Estimated by a model fitted to DFT

ScPt3 (111)/Y2C (0001) stack
functional: ML-r²SCAN+rVV10
work of interfacial separation: 3.69 J/m²

Tc (0001)/MoO3 (100) stack
functional: ML-r²SCAN+rVV10
remark: this method failed a lab check: work of separation
work of interfacial separation: 1.72 J/m²

Pd3S (001)/La2Zr2O7 (110) stack
functional: ML-r²SCAN+rVV10
remark: this method failed a lab check: work of separation
work of interfacial separation: 0.87 J/m²

Pnma SrRuO3(010) on R-3 BiI3(01-12)
functional: ML-r²SCAN+rVV10
remark: this method failed a lab check: work of separation
work of interfacial separation: 0.95 J/m²

P4/mmm TiAl(110) on Fm-3m Pt(110)
functional: ML-r²SCAN+rVV10
work of interfacial separation: 5.49 J/m²

ZrAl3 (101)/TaNi2 (110) stack
functional: ML-r²SCAN+rVV10
work of interfacial separation: 3.77 J/m²

LaCd (100)/V3Sn (100) stack
functional: ML-r²SCAN+rVV10
work of interfacial separation: 2.59 J/m²

CaBr2 (110)/HoNiSb (110) stack
functional: ML-r²SCAN+rVV10
work of interfacial separation: 0.62 J/m²

TaRuSb (110)/InGaSb2 (100) [zincblende (110)] stack
functional: ML-r²SCAN+rVV10
work of interfacial separation: 2.32 J/m²

IrSi (011)/FeP2 (001) stack
functional: ML-r²SCAN+rVV10
remark: this method failed a lab check: work of separation
work of interfacial separation: 2.92 J/m²

NbPd3 (101)/KNdS2 (0001) stack
functional: ML-r²SCAN+rVV10
remark: this method failed a lab check: work of separation
work of interfacial separation: 0.65 J/m²

GdSb (100)/Ca2Sn (100) stack
functional: ML-r²SCAN+rVV10
remark: this method failed a lab check: work of separation
work of interfacial separation: 1.16 J/m²

Zr3Te (101)/NiAl (110) stack
functional: ML-r²SCAN+rVV10
work of interfacial separation: 2.4 J/m²

MoSi2 (001)/Ba2Nb5O9 (001) stack
functional: ML-r²SCAN+rVV10
work of interfacial separation: 1.32 J/m²

TaN-terminated Ta2N (−12−11) with a Cu3Au (111) overlayer
functional: ML-r²SCAN+rVV10
remark: this method has passed no lab check, and failed one on pairs that react
work of separation (WoS): 3.21 J/m²

Im-3m Na(110) on P3121 IrGe4(0001)
functional: ML-r²SCAN+rVV10
work of interfacial separation: 1.36 J/m²

Nb (100)/Pd3Te2 (110) stack
functional: ML-r²SCAN+rVV10
work of interfacial separation: 3.88 J/m²

Zr (10-10)/In2Si2O7 (110) stack
functional: ML-r²SCAN+rVV10
remark: this method failed a lab check: work of separation
work of interfacial separation: 3.23 J/m²

Nb2Se (100)/CoSn (0001) stack
functional: ML-r²SCAN+rVV10
work of interfacial separation: 2.74 J/m²

P-3m1 TiTe2(0001) on Pm-3m LaSn3(100)
functional: ML-r²SCAN+rVV10
work of interfacial separation: 1.1 J/m²

Ta3AlC2 (0001)/6H SiC (0001)B stack
functional: ML-r²SCAN+rVV10
remark: this method failed a lab check: work of separation
work of interfacial separation: 5.61 J/m²

I-42d CuInTe2(001) on Pm-3m SrTiO3(100)
functional: ML-r²SCAN+rVV10
work of interfacial separation: 0.45 J/m²

YSi (111)/Hf (0001) stack
functional: ML-r²SCAN+rVV10
work of interfacial separation: 3 J/m²

P63/mmc Be(0001) on Fd-3m MgCu2(111)
functional: ML-r²SCAN+rVV10
work of interfacial separation: 3.28 J/m²